Machine-learning estimates.

[ML-HSE06] Zn4Te2SeS (space group I-4): predicted lowest direct bandgap = 2.26 eV
[ML-r²SCANh] triclinic Er2(SeO3)3 (space group P-1, no. 2) (remark: 4f levels left out): predicted lowest direct bandgap = 5.44 eV
[ML-r²SCAN+U] monoclinic Zn2Mn(PS4)2 (space group P2_1/c, no. 14): predicted lowest direct bandgap = 2.58 eV
[ML-HSE06] triclinic Rb2TiTl5AgF12 (space group P1, no. 1): predicted lowest direct bandgap = 4.31 eV